Estimated by a model fitted to DFT

Q: What does surrogate r2SCAN+rVV10 give for a body-centered cubic Nb(110)/hexagonal MnTe(0001) junction (remark: this method failed a lab check: work of separation)?
A: The work per unit area to separate the interface into two free surfaces is 1.87 J/m².

Task: estimate the surrogate r2SCAN+rVV10 result for a cubic Yb(111)/cubic V₃Sb(110) junction.
Answer: work per unit area to separate the interface into two free surfaces 2.49 J/m²